The following values are all machine-learning estimates of the named functional's results, rather than calculations or measurements. Some random noise has been added.

For the incremental binding energy (separate cluster and interstitial minus the combined complex, all neutral) for one Mo atom in an interstitial position bound to the vacancy-centred S3V cluster in Si, the surrogate HSE06 value is 1.43 eV.
The incremental interstitial binding energy obtained with surrogate HSE06 for one Na atom in an interstitial position held at the dopant-decorated vacancy Sn2V in silicon (remark: all defects neutral) is about 1.7 eV.
For a system consisting of the complex formed when an interstitial C atom joins a vacancy decorated with four N on adjacent substitutional sites in Si (Fd-3m), the surrogate HSE06 interstitial detachment energy (cost of moving the added interstitial far from the cluster, all species neutral) is about 1.7 eV.
Question: For an extra O atom between lattice sites held at a vacancy whose nearest neighbours include one P in silicon (remark: all defects neutral), what is the binding energy of the added interstitial in surrogate HSE06? Answer: 2.12 eV.
Modelling silicon containing vanadium at an interstitial site attached to a vacancy whose nearest neighbours include four Ge (remark: all defects neutral) with surrogate HSE06, one finds that the incremental interstitial binding energy is 2.98 eV.
For a system consisting of a single Pt interstitial and Ni on a host lattice site in adjacent positions in the Ge lattice (remark: all defects neutral), the surrogate HSE06 defect-defect binding energy is about 1.43 eV.
Evaluating the interstitial trapping energy for a vacant site bordered by four Sn in substitutional positions in Si after capturing one Cl atom in an interstitial position (remark: all defects neutral) with surrogate HSE06 gives 2.2 eV.
The binding energy (neutral pair relative to its separate neutral parts, positive if bound) for substitutional Mn on the Ge site and Br occupying one Si site in adjacent positions in the SiGe, ordered as zinc blende (the real alloy is random) lattice, according to surrogate HSE06, is 2.0 eV.
For the vacancy-dopant cluster N2ZnV in silicon, the total complex binding energy (summed formation energies of the neutral constituents minus that of the neutral cluster) expected from surrogate HSE06 is about 6.6 eV.
For reference, the surrogate HSE06 binding energy of the added interstitial for the complex formed when one Pd atom in an interstitial position joins the dopant-decorated vacancy N4V in silicon (remark: all defects neutral) is 1.12 eV.
Result for germanium with the H_i defect sitting right next to substitutional Ru, surrogate HSE06 level, pair stabilization energy (energy saved by combining two neutral defects into a neutral complex): 1.52 eV.
Property: binding energy (neutral pair relative to its separate neutral parts, positive if bound); system: a complex of an interstitial Cl atom and an extra W atom between lattice sites at nearest-neighbour separation in Ge; surrogate HSE06 value: about 0.24 eV.
For Pt on a host lattice site immediately neighbouring the Zr_Ge substitutional defect in Ge (Fd-3m), the surrogate HSE06 neutral complex binding energy is 1.38 eV.
For the pair binding strength (energy by which the neutral pair lies below its separate neutral constituents) of interstitial Zn in the first coordination shell of Ta at an interstitial site in germanium, surrogate HSE06 yields 1.11 eV.
Surrogate HSE06 association energy (energy released on pairing, with all species neutral) for Ni on the Ge sublattice as a nearest neighbour of the Li interstitial in Ge: 1.31 eV.
For the complex formed when an extra vanadium atom between lattice sites joins a monovacancy with three N substituted in its first shell in germanium (remark: all defects neutral), the interstitial-to-cluster binding energy at the surrogate HSE06 level of theory is 3.6 eV.
